Source of all values: a machine-learned model estimating the named method's output, not calculations or measurements. Some random noise has been added.

The ML-HSE06 hybrid DFT result for the binding energy Eb (positive means attraction) for neutral defects of the Bᵢ–Mnᵢ center in o-HfO₂ (Pca2₁) is -0.02 eV.
If you need the binding energy for neutral pair from neutral constituents (positive if bound) for the Y_Ga–H_i complex in InGaZnO4 (indium gallium zinc oxide) (P2/m, an ordered alloy), ML-HSE06 hybrid DFT gives 1.0 eV.
Evaluating the binding energy (positive means attraction) for neutral defects for a vacancy of Ce next to interstitial Cl in ceria (CeO2) (Fm-3m) with ML-HSE06 hybrid DFT gives 1.8 eV.
Applied to an O–Pd defect pair (O_i–Pd_i) in cubic Sc2O3, ML-HSE06 hybrid DFT gives the binding energy of the complex (neutral pair from neutral constituents, positive if bound) as 3.43 eV.
Next is C on O's site next to interstitial N in MgO (Fm-3m), where ML-HSE06 hybrid DFT puts the association energy (neutral defects, isolated defects minus complex) at 4.44 eV.
